Values estimated by a neural network (not calculations)

(101)-oriented monoclinic Rb2Li7B18H2Cl5 surface in #4 / ML-DFT-r2SCAN / ionisation energy 4.20 eV
ScNi5 on top of zinc selenide (110) / ML-r2SCAN with HSE06 band edges (remark: this method failed a lab check) / n-type SBH 0.62 eV
film of tantalum (110) on CaAgP (10-10) / ML-r2SCAN+rVV10 (remark: this method failed a lab check) / work of separation 3.13 J/m2
monoclinic La4NiAu in #11 / ML-DFT-r2SCAN / estimated band gap Eg 0.00 eV
Nb in P63/mmc, dilute Ga solute / ML-DFT-r2SCAN / E_sol relative to the pure solute element -0.91 eV
tin (100)/α-In2Se3 monolayer (octahedral indium down) / ML-r2SCAN+rVV10 / work of adhesion W_adh for rigid separation 0.46 J/m2
Ga3AlSb4 in I-42m, neutral Ga vacancy, Ga-rich / ML-r2SCAN+rVV10 / defect formation energy 2.41 eV
La2Pb in P42/mnm / ML-DFT-HSE06 / estimated band gap Eg 0.00 eV